Approximate values from a learned model for materials that may not exist

With ML-r²SCAN, we obtain for Ge6 Sc5 W1 (Cmmm) a net magnetic moment of 0.000 μB/atom. Calculations on Cr1 O6 Se2 (P4₁2₁2) with ML-r²SCAN+U and HSE06 yield a reflectance below the gap of 0.102. Calculations on Ba9 Co35 Ga4 La6 Zn6 (P4/mmm) with ML-r²SCAN yield a permittivity at 633 nm (ε1) of -0.6. Calculations on B1 F5 Li1 (C2/c) with ML-r²SCAN+U and HSE06 yield a reflectance below the gap of 0.0240.